Estimates, from a fitted model

For each compound: ML-estimated volume per atom [Å³]; ML-estimated bulk modulus [gigapascals]; ML-estimated room-temperature thermal conductivity [W/(cm K)]
CaGaCO4F: 11.12, 91, 0.0241
KCu3P2.8S0.2O10F4: 12.87, 42.9, 0.0215
Rb3Sb4F15: 18.17, 17.4, 0.0084
BaRbSbSe3: 34.3, 19.5, 0.0057
Cl6S9Sn3Y4: 26.2, 31.5, 0.0180
Ge6Ni20O3: 11.25, 183, 0.156
InLi2Mn: 17.52, 38.0, 0.155
GaIr0.98Co0.02: 13.59, 232, 0.283
BaTbSn3: 30.5, 44.8, 0.122
Hf3Ta9Ge4Pt4: 16.96, 222, 0.066
GaSc3: 21.5, 70, 0.087
Bi2S4Zn: 24.5, 36.8, 0.0090
Ba2Mg2Si5Ti3: 21.2, 65, 0.0272
Mg0.23Cd0.77S: 24.3, 60, 0.052
BaK2O2: 21.8, 40.1, 0.0200
Br2H2N2Se6W: 22.6, 15.0, 0.0101
As2InLiO12Ta2: 12.92, 91, 0.0262
ClCu3ErO8S2: 13.63, 65, 0.0120
Ca9FeO25P7Pr: 12.98, 94, 0.0230
hexagonal BBaFMnO3 (No. 174): 13.51, 85, 0.0211
KLi7AsO6: 10.54, 62, 0.0221
Mg0.78Fe0.22O: 9.58, 160, 0.101
C7H5Cl3O2: 12.95, 9.3, 0.0217
orthorhombic Ag2H2Se11Ti2 (No. 62): 22.3, 27.1, 0.0085
AuF3N4Se4: 19.08, 15.1, 0.0152
monoclinic F10H6K2S3Sb2Tl2 (No. 11): 16.40, 17.7, 0.0064
C2CoF5InN3: 14.52, 23.1, 0.0167
TiCo1.96Mn0.04Te3: 20.9, 47.6, 0.0227
FeK2Li2O11Si4: 13.18, 63, 0.0218
Y5Hf2Br9: 29.2, 31.9, 0.0112
LiO6Sn3Sr2: 17.35, 47.7, 0.0174
Bi16PrSe44: 27.5, 28.4, 0.0058